Neural-network predictions for possibly hypothetical materials (not calculations):

When amorphous Y62Te38 oxide is calculated with ML-r2SCAN+rVV10 (remark: a learned potential made the glass), the energy of formation from the elements is -2.78 eV per atom.
When amorphous Si33B32Ca21Y14 oxide is calculated with ML-r2SCAN+rVV10 (remark: a learned potential made the glass), the energy of formation from the elements is -3.08 eV per atom.
We ran ML-r2SCAN+rVV10 on amorphous Nb$_{10.8}$Hf$_{10.4}$La$_{8.1}$Al$_{4.4}$O$_{66.4}$ (remark: a learned potential made the glass) and found that its energy of formation from the elements is -3.41 eV per atom.
When amorphous magnesium-antimony-sulfur (36 at.% Mg, 39 at.% Sb and 25 at.% S) is calculated with ML-r2SCAN+rVV10 (remark: a learned potential made the glass), the energy of formation from the elements is -0.71 eV per atom.
We ran ML-r2SCAN+rVV10 on amorphous Mg57Ba43 oxide (remark: a learned potential made the glass) and found that its energy of formation from the elements is -2.84 eV per atom.
When amorphous Hf$_{16.9}$Ta$_{10.4}$Lu$_{5.2}$O$_{67.5}$ is calculated with ML-r2SCAN+rVV10 (remark: a learned potential made the glass), the energy of formation from the elements is -3.52 eV per atom.
We ran ML-r²SCAN on amorphous nickel-tantalum-cobalt (59 at.% Ni, 22 at.% Ta and 19 at.% Co) (remark: a learned potential made the glass) and found that its energy of formation from the elements is -0.07 eV per atom.
When amorphous Hf$_{26.6}$Si$_{4.7}$Al$_{2.4}$O$_{66.3}$ is calculated with ML-r2SCAN+rVV10 (remark: a learned potential made the glass), the energy of formation from the elements is -3.58 eV per atom.